Estimates for ideal, clean interfaces

ML-predicted r2SCAN+rVV10 gives a ruthenium diboride (001)/calcium titanate (010) stack (remark: this method failed a lab check: work of separation) a work of separation of 1.92 J/m². ML-predicted r2SCAN+rVV10 predicts that a diiron boride (101)/BaNb7O9(001) stack has a work of separation of 1.79 J/m². ML-predicted r2SCAN+rVV10 gives Pnma Cr3C2(001) on P4/nmm ThOS(001) (remark: this method failed a lab check: work of separation) a work of separation of 2.07 J/m². ML-predicted r2SCAN+rVV10 gives nickel(111) bonded to rhodium silicide (001) (remark: this method has passed no lab check, and failed one on pairs that react) a work of separation of 3.64 J/m².